Calculated results with some random noise added

Q: What does approximate hybrid DFT (HSE06) give for a complex of substitutional platinum and hydrogen at an interstitial site in Si?
A: The (0/−) level relative to the valence band maximum is 1.09 eV.

Task: estimate the approximate hybrid DFT (HSE06) result for a complex of zinc substituting for gallium and fluorine at an interstitial site in GaN (remark: Zn_Ga–F_i can rearrange into a lower defect; F_i can rearrange into a lower defect).
Answer: E<sub>b</sub> for neutral pair from neutral constituents (> 0 is attractive) 1.3 eV

Q: What does approximate hybrid DFT (HSE06) give for a complex of molybdenum substituting for tungsten and hydrogen at an interstitial site in tungstenite (WS<sub>2</sub>) (#194)?
A: The (+/0) level relative to the valence band maximum is 1.35 eV.

Q: What does approximate hybrid DFT (HSE06) give for a complex of fluorine substituting for sulfur and fluorine substituting for sulfur in 2H-MoS<sub>2</sub>?
A: The (0/−) level relative to the valence band maximum is 1.03 eV.